Predictions of a model fitted to DFT (not simulated directly)

ML-r2SCAN run on amorphous Ta74Ti26 (remark: a learned potential made the glass) finished: density = 13.50 g cm⁻³
ML-r²SCAN+rVV10 run on amorphous Sb31Se29As20Sn20 (remark: a learned potential made the glass) finished: density = 5.70 g cm⁻³
ML-r²SCAN+rVV10 run on amorphous Ga2O3-HfO2-Y2O3-B2O3 (27.6 mol% HfO2, 10.3 mol% Y2O3 and 5.2 mol% B2O3, balance Ga2O3) (remark: a learned potential made the glass) finished: density = 5.86 g cm⁻³
ML-r²SCAN+rVV10 run on amorphous Mg33Se67 (remark: a learned potential made the glass) finished: density = 3.97 g cm⁻³
ML-r²SCAN+rVV10 run on amorphous SiO2-ZrO2-B2O3 (19.3 mol% ZrO2 and 7 mol% B2O3, balance SiO2) (remark: a learned potential made the glass) finished: density = 2.66 g cm⁻³
ML-r²SCAN+rVV10 run on amorphous La2O3-TiO2 (45 mol% TiO2, balance La2O3) (remark: a learned potential made the glass) finished: density = 5.73 g cm⁻³
ML-r²SCAN+rVV10 run on amorphous Al0.81Zn0.17Sr0.02OxNy (N/(N+O) = 0.5) (remark: a learned potential made the glass) finished: density = 3.44 g cm⁻³
ML-r²SCAN+rVV10 run on amorphous Ge49Te29S22 (remark: a learned potential made the glass) finished: density = 4.81 g cm⁻³
ML-r²SCAN+rVV10 run on amorphous SiO2-Al2O3-MgO-B2O3 (23.2 mol% MgO, 22.6 mol% Al2O3 and 6.5 mol% B2O3, balance SiO2) (remark: a learned potential made the glass) finished: density = 2.64 g cm⁻³
ML-r²SCAN+rVV10 run on amorphous Se48Te39Ge13 (remark: a learned potential made the glass) finished: density = 4.89 g cm⁻³
ML-r²SCAN+rVV10 run on amorphous Se69La16Si9As6 (remark: a learned potential made the glass) finished: density = 4.73 g cm⁻³
ML-r²SCAN+rVV10 run on amorphous Ge41Si37Se22 (remark: a learned potential made the glass) finished: density = 4.16 g cm⁻³
ML-r²SCAN+rVV10 run on amorphous Ta96Ti4 oxide (remark: a learned potential made the glass) finished: density = 7.37 g cm⁻³
ML-r²SCAN+rVV10 run on amorphous Nb42Al40Sn18 oxide (remark: a learned potential made the glass) finished: density = 4.54 g cm⁻³
ML-r²SCAN+rVV10 run on amorphous Sb38Ge23Te20Se19 (remark: a learned potential made the glass) finished: density = 5.58 g cm⁻³
ML-r²SCAN+rVV10 run on amorphous Al2O3/SiO2/La2O3-doped HfO2 (10.3 mol% Al2O3, 8 mol% SiO2 and 4 mol% La2O3) (remark: a learned potential made the glass) finished: density = 7.85 g cm⁻³
ML-r²SCAN+rVV10 run on amorphous HfO2-ZnO (40 mol% ZnO, balance HfO2) (remark: a learned potential made the glass) finished: density = 8.33 g cm⁻³
ML-r²SCAN+rVV10 run on amorphous Sb43Si31Te21Se5 (remark: a learned potential made the glass) finished: density = 5.04 g cm⁻³
ML-r²SCAN+rVV10 run on amorphous Si0.74Mg0.26OxNy (N/(N+O) = 0.38) (remark: a learned potential made the glass) finished: density = 2.78 g cm⁻³
ML-r²SCAN+rVV10 run on amorphous In44Zn28Al28 oxide (remark: a learned potential made the glass) finished: density = 5.57 g cm⁻³
ML-r2SCAN run on amorphous Zn72Al28 (remark: a learned potential made the glass) finished: density = 5.58 g cm⁻³
ML-r²SCAN+rVV10 run on amorphous SiO2-SnO2-SrO (29 mol% SnO2 and 8 mol% SrO, balance SiO2) (remark: a learned potential made the glass) finished: density = 3.56 g cm⁻³
ML-r2SCAN run on amorphous Cu60Au31P9 (remark: a learned potential made the glass) finished: density = 11.99 g cm⁻³
ML-r²SCAN+rVV10 run on amorphous La2O3-GeO2-TiO2 (24.4 mol% GeO2 and 22.9 mol% TiO2, balance La2O3) (remark: a learned potential made the glass) finished: density = 5.75 g cm⁻³
ML-r²SCAN+rVV10 run on amorphous Ta2O5-Nb2O5-ZrO2 (36.4 mol% Nb2O5 and 13.1 mol% ZrO2, balance Ta2O5) (remark: a learned potential made the glass) finished: density = 6.01 g cm⁻³
ML-r2SCAN run on amorphous Fe57Al13B24As6 (remark: a learned potential made the glass) finished: density = 6.42 g cm⁻³
ML-r²SCAN+rVV10 run on amorphous Al0.59Bi0.41OxNy (N/(N+O) = 0.2) (remark: a learned potential made the glass) finished: density = 5.88 g cm⁻³
ML-r²SCAN+rVV10 run on amorphous HfO2-Al2O3-SiO2 (20 mol% SiO2 and 11.1 mol% Al2O3, balance HfO2) (remark: a learned potential made the glass) finished: density = 7.13 g cm⁻³
ML-r²SCAN+rVV10 run on amorphous Nb0.9Zn0.1OxNy (N/(N+O) = 0.5) (remark: a learned potential made the glass) finished: density = 5.07 g cm⁻³
ML-r²SCAN+rVV10 run on amorphous Al2O3-SrO (37.9 mol% Al2O3, balance SrO) (remark: a learned potential made the glass) finished: density = 3.71 g cm⁻³
ML-r²SCAN+rVV10 run on amorphous Sn65Zn19Si16 oxide (remark: a learned potential made the glass) finished: density = 5.76 g cm⁻³
ML-r²SCAN+rVV10 run on amorphous Si58Co38Zr4 oxynitride with 59% N (remark: a learned potential made the glass) finished: density = 3.78 g cm⁻³